About these data: all values are estimated by a machine-learned model of the named method and are neither calculated nor measured. Some random noise has been added.

Density functional theory with estimated r2SCAN puts the dopant segregation energy for interstitial Cl at the amorphous Zr0.6Tm0.4O1.54N0.17/Si(001) interface (remark: an idealized interface; a learned potential made the glass) at -3.9 eV.
Within the estimated r2SCAN approximation, the dopant segregation energy for the amorphous SiO1.22N0.52/Si(001) interface with a single S atom replacing Si (remark: an idealized interface; a learned potential made the glass) takes the value about -1.79 eV.
Here the complex binding energy (sum of the two neutral formation energies minus that of the neutral pair) for a single Pt atom replacing Ge directly beside Be substituting for Ge in SiGe, ordered as zinc blende (the real alloy is random) is given by estimated HSE06 as -0.1 eV.
The predicted relaxed separation work for Os(0001) on RuSi(110) (caesium chloride structure) with S at 0.62 monolayer coverage trapped beneath the film (remark: this method has passed no lab check, and failed one on pairs that react), using estimated r2SCAN+rVV10, is 0.8 J/m².
Here the binding energy for SiGe with Se occupying one Ge site sitting right next to the Na-on-Si substitution (remark: all defects neutral) is given by estimated HSE06 as 3.1 eV.
Estimated HSE06 predicts the neutral-state binding energy for the nearest-neighbour pair of S on the P sublattice and one Co atom in an interstitial position in InP to be 0.70 eV.
The table lists the estimated HSE06 capture energy (drop in energy on adding one neutral interstitial to the neutral cluster) for the B interstitial held at a monovacancy with four Ge substituted in its first shell in silicon as about 6.4 eV.
According to estimated HSE06, the pair binding strength (energy by which the neutral pair lies below its separate neutral constituents) for the 1NN complex of Mo on the Ge sublattice with In occupying one Ge site in Ge (Fd-3m) equals about -0.1 eV.
The relaxed work of separation (cost per unit area of detaching the film, with the impurity on the more favourable face) for a layer of Co(0001) on a substrate of Ti-ended tetragonal perovskite-type PbTiO3(100) with C at a coverage of 0.50 ML sandwiched between them (remark: not checked against measurements), according to estimated r2SCAN, is 0.9 J/m2.
Modelling the Ag(111)/MnP-type NiGe(111) interface with Cl at a dose of 7.4e14 cm^-2 (remark: not checked against measurements) with estimated r2SCAN, one finds that the relaxed work of adhesion is about 0.3 J/m².
The estimated HSE06 value of the neutral complex binding energy for the nearest-neighbour configuration of the vanadium-on-Ge substitution and one Co atom in place of a host Ge atom in GeO2 (P42/mnm) is about 3.2 eV.
The table lists the estimated HSE06 binding energy (neutral pair relative to its separate neutral parts, positive if bound) for the 1NN complex of an empty Mo lattice site with one Ca atom in place of a host Mo atom in monolayer MoSe2 as 0.9 eV.
At the estimated HSE06 level, the pair binding energy (energy of the isolated neutral defects minus that of the neutral pair) for Ge (Fd-3m) containing substitutional Ru and Re on the Ge sublattice as nearest neighbours is about 1.1 eV.
Next is the first-neighbour pair formed by one N atom adsorbed on the sheet and an adsorbed Cu atom in monolayer WS2, where estimated HSE06 puts the binding energy (energy released when two neutral defects form a neutral pair) at about 1.4 eV.
Question: For an interface holding 11.2 O atoms per square nanometre between Sb(0001) and tugarinovite-type MoO2(010) (remark: not checked against measurements), what is the work of separation after relaxation in estimated r2SCAN? Answer: 0.04 J/m².
